Estimates from a network trained on simulations for known or invented materials.

Tm9Al2GaO18 [Cmc2_1] was studied in ML-hybrid DFT (HSE06) (remark: 4f levels left out), where its estimated band gap equals 5.61 eV.